Values estimated by a neural network for materials that may not exist (not calculations).

Calculations on amorphous S95Al5 oxide with ML-r²SCAN+rVV10 (remark: a learned potential made the glass) yield an energy of formation of -1.71 eV/atom.

Calculations on the (100) surface of Al2HfO5 (space group P2/m) with ML-r2SCAN meta-GGA yield an E_vac − E_VBM of 7.09 eV.